Machine-learning estimates, not calculations

Within ML-estimated HSE06, the Re_Zn–Mn_i complex in zincite (zinc monoxide) (remark: shallow levels aren't counted) is found to have a transition level above valence band (+3/+2) of 1.1 eV.
Within ML-HSE06, Lu on Hf's site next to interstitial O in monoclinic HfO2 (P21/c) (remark: shallow levels aren't counted) is found to have a transition level above valence band (+1/0) of 1.19 eV.
The C_O–N_i complex in theta-aluminum(III) oxide was studied in ML-estimated HSE06 (remark: shallow levels aren't counted), where its transition level above valence band (+4/+3) equals 0.25 eV.
The O_S–Ni_i complex in molybdenite (moly disulfide) (P6_3/mmc, hexagonal) was studied in ML-estimated HSE06 (remark: shallow levels aren't counted), where its transition level above valence band (+1/0) equals 0.71 eV.
Within ML-predicted HSE06, the F_C–Ga_C complex in 4H-carborundum (remark: shallow levels aren't counted) is found to have a transition level above valence band (0/-1) of 3.11 eV.
The complex formed by an indium vacancy and a vanadium interstitial defect in CuAu-type In0.5Ga0.5As (ordered arrangement of the alloy atoms) was studied in surrogate HSE06 (remark: shallow levels aren't counted), where its transition level above valence band (+1/0) equals 0.34 eV.
The I_F–V_Ca complex in cubic calcium difluoride was studied in estimated HSE06 (remark: shallow levels aren't counted), where its transition level above valence band (+1/0) equals 2.2 eV.
The W_Si–V_Si complex in sinoite (disilicon dinitride oxide) was studied in surrogate HSE06 (remark: shallow levels aren't counted), where its transition level above valence band (0/-1) equals 2.86 eV.
The Pd_Si–C_i complex in diamond cubic elemental silicon was studied in estimated HSE06 (remark: shallow levels aren't counted), where its transition level above valence band (+1/0) equals 0.18 eV.
Within estimated HSE06, the Ga_Zr–W_Zr complex in monoclinic zirconium(IV) oxide (remark: shallow levels aren't counted) is found to have a transition level above valence band (+1/0) of 3.24 eV.
Within ML-estimated HSE06, the Li_Cd–F_i complex in zinc-blende cadmium(II) telluride (remark: shallow levels aren't counted) is found to have a transition level above valence band (-1/-2) of 0.66 eV.
Within surrogate HSE06, the C_N–Ca_Ga complex in wurtzite gallium mononitride (P6_3mc, hexagonal) (remark: shallow levels aren't counted) is found to have a transition level above valence band (0/-1) of 0.84 eV.
Within ML-HSE06, the C_O–Hf_Be complex in wurtzite beryllium monoxide (remark: shallow levels aren't counted) is found to have a transition level above valence band (-1/-2) of 8.18 eV.
Within ML-estimated HSE06, the Se_O–Ti_Mg complex in cubic magnesium monoxide (MgO) (Fm-3m, cubic) (remark: shallow levels aren't counted) is found to have a transition level above valence band (+1/0) of 4.87 eV.
The B_W–Nb_W complex in 2H-tungsten(IV) sulfide (P6_3/mmc, hexagonal) was studied in surrogate HSE06 (remark: shallow levels aren't counted), where its transition level above valence band (-1/-2) equals 0.73 eV.
The C_Al–Cu_i complex in zinc-blende aluminium arsenide was studied in ML-predicted HSE06 (remark: shallow levels aren't counted), where its transition level above valence band (0/-1) equals 1.98 eV.
Within estimated HSE06, Ga on C's site next to interstitial F in C (Fd-3m) (remark: shallow levels aren't counted) is found to have a transition level above valence band (0/-1) of 1.61 eV.
Within ML-estimated HSE06, Hf on Ge's site next to interstitial vanadium (V, which isn't a vacancy) in rutile GeO2 (P42/mnm) (remark: shallow levels aren't counted) is found to have a transition level above valence band (+1/0) of 3.45 eV.
Within surrogate HSE06, the Ge_Hf–Cl_i complex in zircon-type hafnium(IV) silicate (remark: shallow levels aren't counted) is found to have a transition level above valence band (-1/-3) of 5.31 eV.
Ti on Y's site next to interstitial N in cubic Y2O3 (Ia-3) was studied in ML-predicted HSE06 (remark: shallow levels aren't counted), where its transition level above valence band (+3/+2) equals 1.34 eV.
The Re_Hf–W_Hf complex in monoclinic ordered Hf0.5Zr0.5O2 (Pc, monoclinic) (ordered arrangement of the alloy atoms) was studied in estimated HSE06 (remark: shallow levels aren't counted), where its transition level above valence band (-5/-6) equals 5.56 eV.
The As_O–P_O complex in β-gallium sesquioxide was studied in ML-predicted HSE06 (remark: shallow levels aren't counted), where its transition level above valence band (+2/+1) equals 2.34 eV.
Within ML-HSE06, the S_O–V_O complex in tetragonal tin(II) oxide (remark: shallow levels aren't counted) is found to have a transition level above valence band (+2/0) of 0.32 eV.
The S_O–V_O complex in bixbyite diindium trioxide (Ia-3, cubic) was studied in ML-HSE06 (remark: shallow levels aren't counted), where its transition level above valence band (+4/+2) equals 0.95 eV.